Estimated by a model fitted to DFT

At the ML-HSE06 level, a rhenium-for-beryllium substitution paired with a beryllium monovacancy in wurtzite beryllium oxide shows a binding energy (positive if they attract) (Re_Be(+1) + v_Be(-2) → Re_Be–v_Be(-1)) of 1.75 eV. According to estimated HSE06, a boron-for-hafnium substitution paired with an interstitial hydrogen atom in monoclinic hafnia [#14] has a binding energy (positive if they attract) (between neutral defects) of 5.82 eV. At the ML-predicted HSE06 level, S on O's site next to interstitial Na in anatase TiO2 [I41/amd] shows a binding energy (positive if they attract) (between neutral defects) of -0.03 eV. At the surrogate HSE06 level, a chlorine-for-oxygen substitution paired with a tantalum-for-yttrium substitution in bixbyite yttria shows a binding energy (positive if they attract) (between neutral defects) of 0.93 eV. At the ML-predicted HSE06 level, substitutional boron paired with substitutional indium in cubic diamond (carbon) shows a binding energy (positive if they attract) (B_C(-1) + In_C(+1) → B_C–In_C(0)) of 2.4 eV. At the ML-estimated HSE06 level, a niobium-for-indium substitution paired with an oxygen monovacancy in bixbyite indium(III) oxide [#206] shows a binding energy (positive if they attract) (Nb_In(+2) + v_O(+1) + e⁻ → Nb_In–v_O(+2)) of -0.31 eV. At the ML-HSE06 level, a gallium-for-calcium substitution paired with a nitrogen-for-fluorine substitution in CaF2 (calcium fluoride) [#225] shows a binding energy (positive if they attract) (Ga_Ca(+1) + N_F(+1) → Ga_Ca–N_F(+2)) of 0.65 eV. According to ML-estimated HSE06, a beryllium-for-zirconium substitution paired with a titanium-for-zirconium substitution in monoclinic zirconium dioxide has a binding energy (positive if they attract) (between neutral defects) of 0.42 eV. At the ML-predicted HSE06 level, an oxygen-for-sulfur substitution paired with an yttrium-for-molybdenum substitution in molybdenite (molybdenum disulphide) [#194] shows a binding energy (positive if they attract) (Fermi level at mid-gap) of 0.76 eV. According to surrogate HSE06, Mn on Ga's site next to a vacancy of As in zinc-blende GaAs [F-43m] has a binding energy (positive if they attract) (Mn_Ga(+1) + v_As(+1) → Mn_Ga–v_As(+2)) of 0.83 eV. At the ML-predicted HSE06 level, a fluorine-for-carbon substitution paired with an oxygen-for-carbon substitution in 4H-silicon carbide shows a binding energy (positive if they attract) (F_C(+1) + O_C(0) → F_C–O_C(+1)) of 1.34 eV. At the surrogate HSE06 level, a chlorine-for-nitrogen substitution paired with a lutetium-for-aluminum substitution in 2H-aluminum nitride shows a binding energy (positive if they attract) (Cl_N(0) + Lu_Al(0) → Cl_N–Lu_Al(0)) of 0.44 eV. At the ML-estimated HSE06 level, C on O's site next to F on O's site in α-SnO [P4/nmm] shows a binding energy (positive if they attract) (C_O(+4) + F_O(+1) → C_O–F_O(+5)) of -0.44 eV. According to ML-HSE06, an oxygen-for-tellurium substitution paired with a sulfur-for-tellurium substitution in zinc-blende cadmium telluride [#216] has a binding energy (positive if they attract) (between neutral defects) of 0.1 eV. At the estimated HSE06 level, a copper-for-hafnium substitution paired with a scandium-for-hafnium substitution in HfZrO4 (HZO) [#7] (chemically ordered alloy) shows a binding energy (positive if they attract) (between neutral defects) of 0.93 eV. At the surrogate HSE06 level, a strontium-for-indium substitution paired with a tantalum-for-gallium substitution in CuAu-I ordered GaInAs2 (chemically ordered alloy) shows a binding energy (positive if they attract) (Sr_In(-1) + Ta_Ga(+2) → Sr_In–Ta_Ga(+1)) of 0.5 eV. At the ML-HSE06 level, a carbon-for-hafnium substitution paired with a lutetium-for-silicon substitution in HfSiO4 (hafnium silicate) [#141] shows a binding energy (positive if they attract) (C_Hf(+1) + Lu_Si(0) → C_Hf–Lu_Si(+1)) of 2.01 eV. According to ML-HSE06, Ga on Al's site next to Sn on Al's site in alpha-Al2O3 [R-3c] has a binding energy (positive if they attract) (Ga_Al(0) + Sn_Al(+1) → Ga_Al–Sn_Al(+1)) of 0.03 eV. According to surrogate HSE06, a molybdenum-for-aluminum substitution paired with an interstitial hydrogen atom in rhombohedral LAO [#167] has a binding energy (positive if they attract) (Mo_Al(+3) + H_i(+1) → Mo_Al–H_i(+4)) of -0.31 eV. At the ML-HSE06 level, a tin-for-tungsten substitution paired with a selenium monovacancy in 2H-tungsten diselenide shows a binding energy (positive if they attract) (Sn_W(-2) + v_Se(0) → Sn_W–v_Se(-2)) of 0.59 eV. According to ML-estimated HSE06, a sulfur-for-nitrogen substitution paired with a silicon-for-nitrogen substitution in wurtzite gallium nitride [#186] has a binding energy (positive if they attract) (S_N(+1) + Si_N(-1) → S_N–Si_N(0)) of 0.41 eV. According to ML-estimated HSE06, a nitrogen-for-oxygen substitution paired with an yttrium-for-silicon substitution in quartz (silica) [#154] has a binding energy (positive if they attract) (N_O(0) + Y_Si(0) → N_O–Y_Si(0)) of 1.69 eV. According to estimated HSE06, an interstitial chlorine atom paired with an interstitial lithium atom in sinoite (disilicon dinitride oxide) has a binding energy (positive if they attract) (Cl_i(-1) + Li_i(+1) → Cl_i–Li_i(0)) of 1.57 eV. At the estimated HSE06 level, a silver-for-tungsten substitution paired with a tantalum-for-tungsten substitution in 2H-tungsten disulfide [#194] shows a binding energy (positive if they attract) (between neutral defects) of 0.36 eV.